Estimates for ideal, clean interfaces

With ML-estimated r2SCAN+rVV10, we obtain for Fd-3m HfW2(110) on P42/mnm IrO2(100) a work of separation of 5.89 J/m².
With ML-estimated r2SCAN+rVV10, we obtain for the interface between Zr (0001) and ilmenite-structured ZnTiO3 (10−14) (remark: this method failed a lab check: a work of adhesion's change between two substrates) a work of separation of 3.15 J/m².
With ML-estimated r2SCAN+rVV10, we obtain for a LaS (100)/Be (0001) stack a work of separation of 1.84 J/m².
Calculations on the interface between Tl (0001) and α-MoB-structured WB (112) with ML-estimated r2SCAN+rVV10 (remark: this method has passed no lab check, and failed one on pairs that react) yield a work of separation of 1.49 J/m².